Crystal, Space group, Functional, Remark, Result
Gd6Ti2Al3Tl6Co6, P3121, ML-r2SCAN, -, bulk modulus of elasticity 78 GPa
orthorhombic Ca3Os2, Pmn21, ML-r2SCAN+rVV10, -, interband imaginary permittivity ε″ at 2 eV 14.3
"HfO2(100) (P42/nmc) with a Nb21S8(100) (I4/m) overlayer, lattice match 3", -, ML-r2SCAN+rVV10, -, interface dipole potential step ΔV 1.13 eV
TaNi2 on AlN(0001), -, ML-r2SCAN with HSE06 band edges, this method failed a lab check, Schottky barrier to the valence band 2.83 eV
rhombohedral Ti2Cr3Pd, R-3m, ML-r2SCAN, -, energy of the lowest plasmon mode 10.0 eV
rhombohedral ordered Ba0.625Ca0.375Te, R-3m, ML-r2SCAN+rVV10 shifted to the HSE06 gap, -, predicted absorption onset relative to the band gap 0.550 eV
monoclinic KCu2Mo2O10H3, C2/m, ML-r2SCAN+U, -, spacing of the two lowest conduction bands in the spin channel of the CBM 0.02 eV
monoclinic Bi2LiSe4Br, C2/c, ML-r2SCAN+rVV10, -, elastic anisotropy (universal index) 1.05
orthorhombic Y2Pd9In, Cmmm, ML-r2SCAN, -, intensity reflection coefficient at 650 nm 57.3 %
cubic Co2Zr2O7, Fd-3m, ML-HSE06, -, refr. index 2.48
monoclinic Mg2Si2As3P, C2, ML-r2SCAN, -, absolute value of the hydrostatic piezoelectric charge coefficient 0.12 pC/N
rhombohedral Mo6NiZn3N2, R32, ML-r2SCAN, -, net spin moment 0.001 Bohr magnetons per atom
AlAs0.3125Sb0.6875/In0.8125Ga0.1875As0.1875P0.8125 on InAs(001), -, ML-HSE06 + spin-orbit coupling, -, predicted Eg(second layer) 0.72 eV
monoclinic Ag2MgSnTe4, C2, ML-r2SCAN+rVV10 and r2SCAN, -, elastic modulus c44 14.9 GPa
monoclinic Y4Ge2Zn3, C2/m, ML-r2SCAN, -, cell volume per atom 22.2 Å³ per atom
rhombohedral Sc4MgRh5, R-3, ML-r2SCAN, -, total solar absorptance of an opaque surface 39.5 %
rhombohedral Hf4Mg2ZnCdBi4Pt4, R3m, ML-r2SCAN+rVV10, -, interband imaginary permittivity ε″ at 0.5 eV 7.4
orthorhombic Tm2Co2Sn, Cmmm, ML-r2SCAN, 4f moments left out, spontaneous magnetization 0.113 T
rhombohedral Na4Sc3PuS8, R-3m, ML-r2SCAN, -, ab-plane effective electron mass 2.74 mₑ
monoclinic Cd2SnTiP4, P21, ML-r2SCAN, -, m*_pol (electron) 0.79 mₑ
trigonal Ba3MgGe2O8, P-3, ML-r2SCAN, -, splitting between the lowest and second-lowest conduction bands 0.88 eV
monoclinic Mg3Sc2Ni4Pt, P2/m, ML-r2SCAN, -, elastic modulus c12 76 GPa
tetragonal BaAu4Ga8Ge, P4mm, ML-r2SCAN, -, interband imaginary permittivity ε″ at 0.5 eV 98
HfSe3(001) (P21/m) with a BeSiN2(010) (Pna21) overlayer, -, ML-r2SCAN+rVV10, -, interface dipole potential step ΔV 0.64 eV